Surrogate-model predictions

At the ML-estimated HSE06 level, an interstitial Co atom complexed with an interstitial Be atom in 3C-SiC (remark: shallow levels aren't counted) shows a (3+/+) charge transition level below the CBM of 0.9 eV.
At the estimated HSE06 level, substitutional C on the O site complexed with substitutional Be on the Si site in low quartz (SiO2) (remark: shallow levels aren't counted) shows a (2+/+) charge transition level below the CBM of 4.9 eV.
At the ML-HSE06 level, an interstitial vanadium atom complexed with substitutional Na on the Ga site in zinc-blende GaAs (remark: shallow levels aren't counted) shows a (+/0) charge transition level below the CBM of 1.26 eV.
According to ML-HSE06, a Zn antisite on the Ga site complexed with substitutional Cd on the Zn site in InGaZnO4 [P2/m] (an ordered alloy) (remark: shallow levels aren't counted) has a (0/-) charge transition level below the CBM of 2.28 eV.
At the ML-HSE06 level, substitutional Ca on the Ga site complexed with substitutional C on the Ga site in beta-Ga2O3 [C2/m] (remark: shallow levels aren't counted) shows a (2+/+) charge transition level below the CBM of 3.81 eV.
At the estimated HSE06 level, an interstitial vanadium atom complexed with substitutional Ga on the Al site in 2H-AlN (remark: shallow levels aren't counted) shows a (3+/2+) charge transition level below the CBM of 4.05 eV.
According to surrogate HSE06, a Si vacancy defect complexed with substitutional Ga on the Si site in zircon-type HfSiO4 (remark: shallow levels aren't counted) has a (+/0) charge transition level below the CBM of 6.58 eV.
According to surrogate HSE06, substitutional N on the O site complexed with substitutional Cu on the Zr site in monoclinic ZrO2 (remark: shallow levels aren't counted) has a (0/2-) charge transition level below the CBM of 2.58 eV.
According to ML-predicted HSE06, an interstitial Cu atom complexed with an interstitial Be atom in B1 MgO (remark: shallow levels aren't counted) has a (3+/+) charge transition level below the CBM of 2.02 eV.
At the surrogate HSE06 level, C on O's site next to Re on Si's site in Si2N2O [Cmc21] (remark: shallow levels aren't counted) shows a (-/2-) charge transition level below the CBM of 1.31 eV.
According to ML-HSE06, an interstitial K atom complexed with substitutional C on the Hf site in monoclinic HfO2 [P21/c] (remark: shallow levels aren't counted) has a (3-/4-) charge transition level below the CBM of 0.1 eV.
According to surrogate HSE06, an interstitial Co atom complexed with substitutional In on the Zr site in ordered Hf0.5Zr0.5O2 [Pc] (an ordered alloy) (remark: shallow levels aren't counted) has a (0/-) charge transition level below the CBM of 1.23 eV.
According to ML-predicted HSE06, Ca on W's site next to a vacancy of W in 2H-WS2 [P63/mmc] (remark: shallow levels aren't counted) has a (-/2-) charge transition level below the CBM of 0.76 eV.
At the ML-HSE06 level, an interstitial Cu atom complexed with substitutional S on the O site in ZrSiO4 [I41/amd] (remark: shallow levels aren't counted) shows a (4+/2+) charge transition level below the CBM of 5.67 eV.
According to estimated HSE06, an interstitial Li atom complexed with an interstitial Cu atom in diamond cubic Si [Fd-3m] (remark: shallow levels aren't counted) has a (2+/+) charge transition level below the CBM of 0.54 eV.
At the estimated HSE06 level, substitutional Ti on the Sn site complexed with substitutional Ag on the Sn site in tetragonal rutile SnO2 (remark: shallow levels aren't counted) shows a (0/-) charge transition level below the CBM of 1.84 eV.
According to ML-estimated HSE06, Bi on Ge's site next to a vacancy of Ge in diamond-cubic Ge [Fd-3m] (remark: shallow levels aren't counted) has a (-/2-) charge transition level below the CBM of 0.33 eV.
According to estimated HSE06, an interstitial Cu atom complexed with substitutional Ti on the Sc site in cubic Sc2O3 (remark: shallow levels aren't counted) has a (+/0) charge transition level below the CBM of 1.27 eV.
According to surrogate HSE06, S on O's site next to W on In's site in bixbyite In2O3 [Ia-3] (remark: shallow levels aren't counted) has a (5+/3+) charge transition level below the CBM of 1.84 eV.
At the ML-estimated HSE06 level, Mo on La's site next to S on O's site in hexagonal La2O3 [P-3m1] (remark: shallow levels aren't counted) shows a (5+/3+) charge transition level below the CBM of 3.75 eV.
At the surrogate HSE06 level, Ge on Si's site next to Se on Si's site in zinc-blende SiGe [F-43m] (an ordered alloy) (remark: shallow levels aren't counted) shows a (2+/+) charge transition level below the CBM of 0.66 eV.
At the ML-predicted HSE06 level, substitutional Ge on the Sr site complexed with substitutional Al on the Sr site in antiferrodistortive SrTiO3 (remark: shallow levels aren't counted) shows a (+/-) charge transition level below the CBM of 0.08 eV.
At the surrogate HSE06 level, substitutional Na on the Be site complexed with substitutional N on the O site in alpha-BeO (remark: shallow levels aren't counted) shows a (3+/2+) charge transition level below the CBM of 9.3 eV.
According to surrogate HSE06, substitutional Y on the B site complexed with substitutional C on the N site in zinc-blende BN (remark: shallow levels aren't counted) has a (0/-) charge transition level below the CBM of 3.64 eV.
At the ML-estimated HSE06 level, Be on Ga's site next to Ca on In's site in CuAu-I ordered InGaAs2 [P-4m2] (an ordered alloy) (remark: shallow levels aren't counted) shows a (0/-) charge transition level below the CBM of 0.55 eV.
At the ML-HSE06 level, substitutional P on the S site complexed with substitutional Ga on the Mo site in molybdenite (MoS2) [P63/mmc] (remark: shallow levels aren't counted) shows a (-/2-) charge transition level below the CBM of 0.5 eV.
At the surrogate HSE06 level, substitutional Sr on the Zn site complexed with substitutional Fe on the Zn site in wurtzite ZnO (remark: shallow levels aren't counted) shows a (+/0) charge transition level below the CBM of 0.7 eV.
At the ML-estimated HSE06 level, Hf on Si's site next to a vacancy of Si in β-Si3N4 [P63/m] (remark: shallow levels aren't counted) shows a (0/-) charge transition level below the CBM of 4.72 eV.
At the surrogate HSE06 level, an interstitial H atom complexed with substitutional C on the O site in C-type Y2O3 (remark: shallow levels aren't counted) shows a (-/3-) charge transition level below the CBM of 0.88 eV.